monoclinic CeMoO4Br (space group Pc) was studied in ML-r2SCAN+U, where its E_form equals -2.60 eV/atom.
Within ML-r2SCAN, Mg3Zn2Sn (space group P4/mmm) is found to have an E_form of -0.05 eV/atom.
Within ML-HSE06, monoclinic Li2InBS4 (space group Pc) is found to have an E_form of -0.98 eV/atom.
Na3SnF6 (space group R-3) was studied in ML-r2SCAN+rVV10, where its E_form equals -2.84 eV/atom.
hexagonal Sr6RhBi2 (space group P-62m) was studied in ML-r2SCAN+rVV10, where its E_form equals -0.66 eV/atom.
triclinic ScIn2Sb3O12 (space group P-1) was studied in ML-r2SCAN, where its E_form equals -1.98 eV/atom.
Within ML-r2SCAN+rVV10, Sr3Al2Sb4 (space group Pnma) is found to have an E_form of -0.89 eV/atom.
Within ML-r2SCAN, monoclinic Fe5Rh4Ge (space group C2/m) is found to have an E_form of -0.25 eV/atom.